Ca5Pm7Tl2Sn2N4(010) [#10] / ML-r2SCAN / surface energy: 1.07 J/m²